Approximate values from a learned model for materials that may not exist (not calculations).

When a silver dopant on a cadmium site in mercury cadmium selenide (HgCd3Se4) (space group Pmn21, #31) is calculated with ML-r2SCAN+rVV10 with HSE06 band edges (remark: further charges may be stable), the trap level Et − Ev (1−/0) is 0.3 eV.
We ran ML-HSE06 on W on Nb's site in InNbO4 (space group P2/c) (remark: further charges may be stable) and found that its trap level Et − Ev (1−/0) is 4.4 eV.